A fitted model's guesses for possibly hypothetical materials (not first-principles results):

| crystal | space group | case | theory | result |
|---|---|---|---|---|
| In0.5Al0.0625Ga0.4375As/In0.1875Al0.8125As0.375Sb0.625 heterojunction, coherently strained to (001)-oriented In0.625Al0.375As | - | - | ML-HSE06 with spin–orbit coupling | estimated second layer's gap 1.4 eV |
| triclinic Ag3CaFeO4 | #2 | - | ML-r2SCAN+U | Young's modulus 62 GPa |
| trigonal SrInGeH | #156 | - | ML-r2SCAN | largest longitudinal d 6 pC/N |
| triclinic Gd6MgSi3Ru2C3O27 | #2 | - | ML-r2SCAN | estimated least direct gap 1.1 eV |
| LaSm3Gd2O9 | Cmcm | at 300 K | ML-r2SCAN | lattice thermal conductivity (c) 4 W/(m K) |
| trigonal LaFeSO6 | #149 | - | ML-r2SCAN+U and HSE06 | largest longitudinal d 4 pC/N |
| CdMnGeO4 | Pnma | - | ML-r2SCAN+U | transverse sound speed 2.8 km/s |
| LiSr3NbO6 | R-3c | - | ML-r2SCAN | birefringence 0.02 |
| SrHfN2 | P4/nmm | neutral N vacancy, N-rich | ML-r2SCAN | unrelaxed formation energy 4.0 eV |
| Cs3BiTa2O8 | P-3m1 | - | ML-r2SCAN with spin–orbit coupling | valence spin splitting coefficient α 0.000 eV Å |
| tetragonal NbCuGa | #139 | - | ML-r2SCAN | interband ε2 (2 eV) 19 |
| tetragonal FeAsWO6 | #102 | - | ML-r2SCAN+U | estimated least direct gap 1.7 eV |
| MgS(100) covered by ScN(100) | - | - | ML-r2SCAN+rVV10 with HSE06 band edges | conduction offset (film less substrate) -1.9 eV |
| orthorhombic ScMg2Al2 | #65 | - | ML-r2SCAN | interband ε2 (3 eV) 14 |
| rhombohedral InAu3Zn3 | #148 | - | ML-r2SCAN | reflectance (633 nm) 68 % |
| tetragonal VZnAl2 | #119 | - | ML-r2SCAN | magnetisation 0.01 T |